| Crystal | Space group | Case | Method | Surface energy γ [J/m²] |
|---|---|---|---|---|
| Rh4ZnGe2 | P4/mmm | (102) surface | ML-r2SCAN | 1.74 |
| BaLa2Ag3 | P4/mmm | (100) surface | ML-r2SCAN | 0.83 |